Approximate values from a learned model for materials that may not exist (not simulated directly):

According to ML-r²SCAN+rVV10, NaI(100) on top of GeS(001) (remark: this method failed a lab check) has a work of separation W_sep of 0.22 J m-2.

According to ML-r2SCAN, melt-quenched amorphous Ba₉Te₉₁ (remark: a learned potential made the glass) has a static relative permittivity of 37.5.

At the ML-r²SCAN+rVV10 level, BaNiAgSb₂ (112) in P4/nmm, No. 129 shows a workfunction of 3.88 eV.

According to ML-r2SCAN, Zr₂₁Si₆C₆Sn₂₂ (101̄4) in R3̄m, No. 166 has a surface energy per unit area of 1.22 J m-2.

At the ML-r²SCAN+rVV10 with HSE06 band edges level, Fm-3m Pt(100) on P4/nmm BiOBr(001), fit 2 (remark: this method failed a lab check) shows a Schottky barrier to the conduction band of -0.26 eV.

At the ML-r2SCAN level, MgGaRhO₄ in P4₁22, No. 91 shows an electron effective mass m* of 0.82 m0.

According to ML-r²SCAN+rVV10, RuAl(110) on top of LiC(011) (remark: this method failed a lab check) has a work of separation W_sep of 1.48 J m-2.

At the ML-r2SCAN level, Sr4RhAg in C2/c shows a plasma energy of 2.25 eV.

At the ML-HSE06 level, PbSn(PO₄)₂ in C2/c, No. 15 shows an ε∞ of 3.11.

According to ML-r2SCAN, BaSrPdS₃ in P2₁, No. 4 has a static dielectric constant ε0 of 14.7.

According to ML-r²SCAN+rVV10, P42/mnm GeO2(110) on Pm-3m Ba3SnO(100) (remark: this method failed a lab check) has a work of separation W_sep of 2.00 J m-2.

At the ML-r²SCAN+rVV10 level, CuMg₂InTe₄ in I4̄2m, No. 121 shows a G-modulus of 16.1 GPa.